Estimates for ideal, clean interfaces

I4/mcm Ir3Si(110) on P63/mmc Os(0001)
functional: ML-predicted r2SCAN+rVV10
work of separation: 5.68 J/m²

Cmcm FeAl6(100) on I41md NbAs(001)
functional: ML-predicted r2SCAN+rVV10
work of separation: 3.93 J/m²

tetragonal NbP (101) grown on orthorhombic Na2PtO2 (001)
functional: ML-predicted r2SCAN+rVV10
remark: this method failed a lab check: work of separation
work of separation: 0.85 J/m²

bcc V (110) grown on tetragonal CuAl2 (211)
functional: ML-predicted r2SCAN+rVV10
work of separation: 4.28 J/m²

AlB2-type ThNi2 (10-10) grown on orthorhombic Cu2GeTe3 (101)
functional: ML-predicted r2SCAN+rVV10
work of separation: 2.69 J/m²

Cu3Au-type PaIr3 (100) grown on cubic GaAs (110)
functional: ML-predicted r2SCAN+rVV10
remark: this method failed a lab check: work of separation
work of separation: 3.43 J/m²

cubic VH2 (110) grown on MAX-phase Ti2AlN (0001)
functional: ML-predicted r2SCAN+rVV10
work of separation: 3.92 J/m²

CsCl-type NdCd (111) grown on cubic PbTe (111)
functional: ML-predicted r2SCAN+rVV10
remark: this method failed a lab check: work of separation
work of separation: 1.71 J/m²

fcc Au (111) grown on orthorhombic Sr3GeO (100)
functional: ML-predicted r2SCAN+rVV10
remark: this method failed a lab check: work of separation
work of separation: 1.57 J/m²

Re (0001) bonded to Al-terminated V2AlC (0001) (211 MAX structure)
functional: ML-predicted r2SCAN+rVV10
remark: this method has passed no lab check, and failed one on pairs that react
work of separation: 4.32 J/m²

hexagonal Pt2B (0001) grown on cubic AuZn (110)
functional: ML-predicted r2SCAN+rVV10
work of separation: 3.44 J/m²

pyrite-type PdAs2 (111) grown on trigonal AlPO4 (0001)
functional: ML-predicted r2SCAN+rVV10
remark: this method failed a lab check: work of separation
work of separation: 1.06 J/m²

fcc Rh (111) grown on tetragonal NbAs (101)
functional: ML-predicted r2SCAN+rVV10
work of separation: 4.07 J/m²

hexagonal Ru (10-10) grown on cubic LaRu2 (100)
functional: ML-predicted r2SCAN+rVV10
work of separation: 4.21 J/m²

tetragonal Ni2B (110) grown on orthorhombic V3B4 (001)
functional: ML-predicted r2SCAN+rVV10
work of separation: 4.96 J/m²

cubic HfRu (110) grown on orthorhombic Ag3Sn (021)
functional: ML-predicted r2SCAN+rVV10
work of separation: 2.78 J/m²

B2 TbMg (110) grown on ZrSi2-type HfGe2 (010)
functional: ML-predicted r2SCAN+rVV10
work of separation: 2.44 J/m²

tetragonal TiAl3 (001) grown on A15 Nb3Au (100)
functional: ML-predicted r2SCAN+rVV10
work of separation: 4.17 J/m²

cubic TiIr3 (100) grown on L12 VIr3 (100)
functional: ML-predicted r2SCAN+rVV10
work of separation: 8.07 J/m²

orthorhombic AgCu2PS4 (010) grown on rhombohedral RbLaO2 (0001)
functional: ML-predicted r2SCAN+rVV10
work of separation: 0.32 J/m²

tetragonal YB4 (100) grown on bcc Na (110)
functional: ML-predicted r2SCAN+rVV10
work of separation: 1.4 J/m²

cubic Si (110) grown on orthorhombic K2Se3 (100)
functional: ML-predicted r2SCAN+rVV10
work of separation: 1.11 J/m²

I4/mcm V5Si3(110) on Fm-3m ThN(110)
functional: ML-predicted r2SCAN+rVV10
work of separation: 2.6 J/m²

cubic HoTl (100) grown on monoclinic Nb6C5 (110)
functional: ML-predicted r2SCAN+rVV10
work of separation: 3.65 J/m²